Values estimated by a neural network for materials that may not exist (not first-principles results)

Calculations on the CsTl(SeH)$_2$ (101) surface in I4/m, tetragonal with ML-r2SCAN meta-GGA yield a VBM depth below vacuum of 4.54 eV.
With ML-r2SCAN meta-GGA, we obtain for the LiAg$_8$Al$_{27}$As$_{18}$Se$_{18}$ (113) surface in P$\bar{4}$m2, tetragonal a VBM depth below vacuum of 5.40 eV.
Calculations on LiCl(100)/SrF$_2$(111), fit 2 with ML-r2SCAN+rVV10 with HSE06 band edges yield a valence band step from SrF$_2$ to LiCl of 2.21 eV.
With ML-r2SCAN meta-GGA, we obtain for crystalline Ag$_3$Ti/HfO$_2$ (remark: a learned potential made the glass) a rigid work of separation of 2.25 J/m2.
Calculations on Ar(111)/BaMg$_2$Sb$_2$(0001), fit 2 with ML-r2SCAN+rVV10 with HSE06 band edges yield a valence band step from BaMg$_2$Sb$_2$ to Ar of -6.95 eV.
Calculations on TaNb$_2$B$_3$O$_{12}$ in I4$_1$/amd, tetragonal (temperature: 300) with ML-r2SCAN meta-GGA yield an isotope-pure κ$_{ph}$ at T = 300 K, averaged over directions (BTE, r2SCAN) of 30.7 W m-1 K-1.
Calculations on CdSiBi$_2$ in I$\bar{4}$2d, tetragonal with ML-r2SCAN+rVV10 yield an average linear thermal expansion coefficient at 300 K of 6.5 10⁻⁶/K.
Calculations on ZrNCl monolayer on a TaSe$_2$ electrode with ML-r2SCAN+rVV10 yield an unrelaxed W$_{sep}$ of 0.23 J/m2.
With ML-r2SCAN with HSE06 band edges, we obtain for Rb on the La site in LaRbO$_2$ in P2$_1$/c, monoclinic (growth conditions most conducive to defect formation) (remark: further charges may be stable) a formation energy with the Fermi level at midgap of 0.18 eV.
With ML-r2SCAN meta-GGA, we obtain for a Ti$_5$Sn$_3$/6H-SiC(0001) Schottky junction an interfacial energy σ of 1.45 J/m2.
Calculations on CsHgAlF$_6$ in Imma, orthorhombic (at a temperature of 300 K) with ML-r2SCAN meta-GGA yield a lattice thermal conductivity without isotope scattering of 0.94 W m-1 K-1.
Calculations on MgMn$_2$(PO$_4$)$_2$ in P$\bar{1}$, triclinic with ML-r2SCAN+U yield a m$_e$* of 0.51 m_e.
With ML-r2SCAN with HSE06 band edges, we obtain for a PtGa$_2$/4H-SiC(000$\bar{1}$) Schottky junction (remark: this method failed a lab check) an E$_c$ − E$_F$ at the interface of 1.40 eV.
Calculations on Al$_3$Co/ZrO$_2$ with ML-r2SCAN meta-GGA (remark: a learned potential made the glass) yield a rigid work of separation of 1.88 J/m2.
With ML-r2SCAN with HSE06 band edges, we obtain for Hf5Si3 on Si(001), with segregated W (remark: this method failed a lab check) an E$_c$ − E$_F$ at the interface of 0.28 eV.
Calculations on YFe2Pt5 in Cmmm with ML-r2SCAN meta-GGA yield a plasma frequency of 3.56 eV.